Estimates from a network trained on simulations (not calculations):

formula  method  remark  result
Te<sub>78</sub>Ge<sub>10</sub>Si<sub>6</sub>Se<sub>6</sub> glass  ML-r2SCAN+D3  a learned potential made the glass  predicted band gap E<sub>g</sub> excluding band-tail states 1.01 eV
Si<sub>67</sub>Ge<sub>23</sub>Se<sub>7</sub>Sb<sub>3</sub> glass  ML-r2SCAN+D3  a learned potential made the glass  predicted band gap E<sub>g</sub> excluding band-tail states 1.59 eV
Se<sub>61</sub>As<sub>27</sub>Ge<sub>12</sub> glass  ML-r2SCAN+D3  a learned potential made the glass  predicted band gap E<sub>g</sub> excluding band-tail states 1.77 eV
Al<sub>0.5</sub>Si<sub>0.37</sub>Y<sub>0.13</sub>O<sub>1.23</sub>N<sub>0.31</sub> glass  ML-HSE06  a learned potential made the glass  predicted electronic band gap taking tail states into account 4.55 eV
amorphous Si96Al4 oxide  ML-r2SCAN  a learned potential made the glass  predicted electronic band gap taking tail states into account 5.23 eV
amorphous Ge28Sb25Te33S14  ML-HSE06  a learned potential made the glass  predicted band gap E<sub>g</sub> excluding band-tail states 1.34 eV
Si<sub>0.6</sub>Al<sub>0.33</sub>Sr<sub>0.07</sub>O<sub>1.54</sub>N<sub>0.15</sub> glass  ML-r2SCAN  a learned potential made the glass  predicted electronic band gap taking tail states into account 3.94 eV
Si<sub>0.86</sub>Sc<sub>0.11</sub>La<sub>0.03</sub>O<sub>1.29</sub>N<sub>0.43</sub> glass  ML-r2SCAN  a learned potential made the glass  predicted electronic band gap taking tail states into account 3.34 eV
MgO/Y<sub>2</sub>O<sub>3</sub>-doped SiO<sub>2</sub> glass (21.3 mol% MgO and 1.5 mol% Y<sub>2</sub>O<sub>3</sub>)  ML-r2SCAN  a learned potential made the glass  predicted electronic band gap taking tail states into account 4.54 eV
amorphous Ga60Sc40 oxynitride with 5% N  ML-HSE06  a learned potential made the glass  predicted electronic band gap taking tail states into account 4.19 eV
amorphous Sb27Ga22Se51  ML-r2SCAN+D3  a learned potential made the glass  predicted band gap E<sub>g</sub> excluding band-tail states 1.51 eV
SiO<sub>2</sub>-MgO-Y<sub>2</sub>O<sub>3</sub> glass (37.4 mol% MgO and 17 mol% Y<sub>2</sub>O<sub>3</sub>, balance SiO<sub>2</sub>)  ML-HSE06  a learned potential made the glass  predicted electronic band gap taking tail states into account 5.49 eV